# Surrogate-model predictions for known or invented materials (not first-principles results)

Calculations on a Ti3AlN(100) (Pm-3m)/Sb2Se3(100) (Pnma) stack with ML-r2SCAN+rVV10 with HSE06 band edges (remark: this method failed a lab check) yield a φBn of 0.51 eV.
Calculations on a largely disordered Sc3Al/amorphous HfO2 gate stack, interfacial oxygen 4.5 nm⁻² with ML-DFT (r2SCAN) (remark: a learned potential made the glass; this method failed a lab check) yield a Φm,eff of 3.43 eV.